Estimated by a model fitted to DFT

polar orthorhombic hafnium(IV) oxide (Pca2_1, #29), (Cu_i–Sc_Hf) defect complex / surrogate HSE06 (remark: shallow levels aren't counted) / transition level above valence band (+2/+1): 0.75 eV
wurtzite gallium mononitride, (Li_i–Na_Ga) defect complex / ML-HSE06 (remark: shallow levels aren't counted) / transition level above valence band (+1/0): 0.21 eV